Estimates for ideal, clean interfaces

* Mn5Si3-type pentatitanium trisilicide (10-10)/α-Ti3SiC2(0001) stack: surrogate r2SCAN+rVV10 work of separation 4.4 J/m²
* CsCl-type ErMg(111)/orthorhombic Ti6Ge5(110) stack: surrogate r2SCAN+rVV10 work of separation 2.9 J/m²
* orthorhombic lanthanum indate (110)/chalcopyrite magnesium germanium phosphide (100) stack: surrogate r2SCAN+rVV10 work of separation 1.7 J/m²
* body-centered cubic niobium(111)/tetragonal dinickel boride (211) stack: surrogate r2SCAN+rVV10 work of separation 4.4 J/m²